Neural-network predictions for materials that may not exist (not simulated directly):

orthorhombic CaMgB$_2$RuO$_7$ [P222$_1$, no. 17] | ML-DFT-r2SCAN | CBM effective mass 8 m₀